compound & symmetry & functional & B$_0$ [GPa] \\
\hline
orthorhombic Pd$_2$ScP$_2$Se & P2$_1$2$_1$2 & ML-r2SCAN & 114 \\
monoclinic Ni$_2$SnS$_2$Se & P2$_1$ & ML-r2SCAN & 77 \\
monoclinic Co$_{24}$IrV$_5$O$_{30}$ & C2/m & ML-r²SCAN+U & 188 \\
ErOs2Si2 & I4/mmm & ML-r2SCAN & 184 \\
orthorhombic Ba$_4$SrGeS$_6$ & Cmc2$_1$ & ML-r²SCAN+rVV10 & 42.3 \\
Ba7SrAu3 & P3m1 & ML-r²SCAN+rVV10 & 12.4 \\
monoclinic Sc$_4$Ga$_3$ & C2/m & ML-PBEsol & 78 \\
orthorhombic Pd$_6$Cu$_5$Ge & Immm & ML-r2SCAN & 174 \\